{"formula": "Na4Co8S7O7", "sg": "P-31m", "xc": "ML-r2SCAN with spin–orbit coupling", "conduction-band spin-splitting constant α [eV Å]": 0.0000}
{"formula": "Hf4 N6 Sr1", "sg": "No. 63", "xc": "ML-r2SCAN with spin–orbit coupling", "conduction-band spin-splitting constant α [eV Å]": 0.0000}
{"formula": "S10H11NSe4", "sg": "P-1", "xc": "ML-r2SCAN with spin–orbit coupling", "conduction-band spin-splitting constant α [eV Å]": 0.0000}
{"formula": "H16 N2 Re18 S4", "sg": "No. 14", "xc": "ML-r2SCAN with spin–orbit coupling", "conduction-band spin-splitting constant α [eV Å]": 0.0000}